Machine-learning estimates (not calculations):

When the GaN/Ga<sub>0.7</sub>Si<sub>0.3</sub>O<sub>1.2</sub>N<sub>0.3</sub> interface is calculated with ML-r²SCAN with hybrid band edges (remark: a learned potential made the glass; this method failed a lab check), the CBM of Ga<sub>0.7</sub>Si<sub>0.3</sub>O<sub>1.2</sub>N<sub>0.3</sub> relative to GaN is 1.14 eV. We ran ML-r²SCAN+rVV10 with HSE06 band edges on Pmc21 AlGaN2(100) [wurtzite (11-20)] on Fd-3m C(110) and found that its VBM of AlGaN<sub>2</sub> relative to C is -1.32 eV. When cubic As<sub>7</sub>Ga<sub>8</sub>Sb (space group F-43m, cubic) is calculated with ML-r²SCAN+rVV10, the hole effective mass m<sub>h</sub>* is 0.34 m_0. We ran ML-r²SCAN+rVV10 on BaY2Se4 (space group Cmcm) and found that its hole effective mass m<sub>h</sub>* is 0.89 m_0.